Approximate values: calculated results with some random noise added.

The transition level above valence band (+1/-1) that approximate DFT-r2SCAN assigns to a substitutional Si impurity at the La site (Si_La) in hexagonal lanthanum(III) oxide is about 4.12 eV.
For a Cl–Nb defect pair (Cl_O–Nb_Zr) in monoclinic zirconium oxide, we find the approximate DFT-HSE06 transition level above valence band (-1/-2) to be about 4.78 eV.
The approximate PBE0 prediction for the transition level above valence band (+1/0) of Al on Zr's site next to La on Hf's site in HfZrO4 (Pc, an ordered alloy) (remark: the host may rearrange around Al_Zr–La_Hf(+1); the host may rearrange around Al_Zr–La_Hf(0)) is 0.98 eV.
In the case of B on N's site next to Mg on B's site in h-BN (P63/mmc), the transition level above valence band (+1/0) from approximate DFT-r2SCAN is 2.05 eV.
In approximate DFT-HSE06, the transition level above valence band (+2/+1) associated with a La–H defect pair (La_Hf–Hᵢ) in hafnium orthosilicate (HfSiO₄) (I4₁/amd) is -0.2 eV.
Evaluating the transition level above valence band (+4/+3) for an Al–N defect pair (Al_Zr–N_O) in ordered Hf₀.₅Zr₀.₅O₂ (Pc, ordered alloy) (remark: the host may rearrange around Al_Zr–N_O(+4)) with approximate DFT-HSE06 gives 1.2 eV.
We report the approximate DFT-HSE06 transition level above valence band (+2/0) for a N–H defect pair (N_O–Hᵢ) in m-zirconium oxide as 2.05 eV.
With approximate DFT-r2SCAN, the transition level above valence band (+4/+3) for a Mg–N defect pair (Mg_Al–N_O) in rhombohedral perovskite lanthanum aluminum oxide is -0.4 eV.
